All results below come from a machine-learned surrogate that estimates what the named method would give; none is a calculation or measurement. Some random noise has been added.

This section concerns a vacancy whose nearest neighbours include three Sn and one Te in Ge (germanium), whose cluster binding energy (isolated neutral vacancy and dopants minus the neutral cluster) in surrogate HSE is about 3.79 eV.
With exchange and correlation described by surrogate r²SCAN, the dopant segregation energy (positive if the dopant prefers the semiconductor interior to every interface site) for interstitial copper at the junction of Ti2Cu3 (relaxed from COD 1525232) and Si(110) (remark: an idealized interface) is about -1.7 eV.
With surrogate r²SCAN, the relaxed work of separation (cost per unit area of detaching the film, with the impurity on the more favourable face) for a layer of Bi(0001) on a substrate of Ta2C(01-12) with sulfur at 2.25 monolayer coverage sandwiched between them (remark: not checked against measurements) is about 0.1 J m-2.
[surrogate r2SCAN+rVV10] The relaxed separation work (lower of the values for leaving the impurity on the film or on the substrate) for the Al3Sc(111)/B-terminated VB2(0001) junction incorporating oxygen at a dose of 2.6e14 cm^-2 (remark: this method has passed no lab check, and failed one on pairs that react) is 2.9 J m-2.
In the surrogate HSE description of a vacancy–Ni defect pair (V(C)–Niᵢ) in 4H-SiC (#186), the pairing energy (energy released on pairing) for neutral defects is 4.27 eV.
According to surrogate r²SCAN, the solute segregation energy (energy with the dopant at its preferred interface site less that with it in the semiconductor) for the sulfur-on-Si substitution at the SiGe(110) face beneath a layer of ZrVSi (relaxed from COD 9008332) (remark: an idealized interface) equals -3.5 eV.
Here the pairing energy for neutral defects (> 0 is attractive) for a N interstitial defect next to Zr at a substitutional site in Si-I is given by surrogate HSE as about 2.40 eV.
The surrogate HSE data give the complex binding energy for neutral defects (> 0 is attractive) for Ga on Ge's site next to interstitial Na in zinc-blende SiGe (F-43m, an ordered alloy) as 1.41 eV.
Surrogate r²SCAN puts the relaxed film-substrate work of separation for the Cr(110)/Ta2C(01-11) interface with nitrogen at a coverage of 1/3 ML (remark: not checked against measurements) at about 3.8 J m-2.
Next is one platinum atom in an interstitial position at the interface of Cr3Si on SiGe(001) (remark: an idealized interface), where surrogate r²SCAN puts the interface segregation energy (referenced to the dopant inside the semiconductor, negative if the best interface site attracts it) at -2.7 eV.
For substitutional As on the Zr site adjacent to F in an interstitial position in zircon-type ZrSiO4, the binding energy (neutral pair from neutral constituents, energy released on pairing) expected from surrogate HSE is about 4.3 eV.
The interface segregation energy (referenced to the dopant inside the semiconductor, negative if the best interface site attracts it) for an interface between Tm (hcp) and SiGe(001) containing antimony on the Si sublattice (remark: an idealized interface), according to surrogate r²SCAN, is -1.6 eV.
The entry for bismuth on the Si sublattice at the boundary between Si(110) and a film of BaGe6 (remark: an idealized interface) records the surrogate r²SCAN interfacial segregation energy (energy at the preferred interface site, taking the semiconductor interior as zero) as -1.27 eV.
For an interface holding 6.3 atoms of oxygen per square nanometre between Pt3Sn(111) and PbO(001) (remark: not checked against measurements), we find the surrogate r²SCAN relaxed work of separation to be 0.45 J m-2.
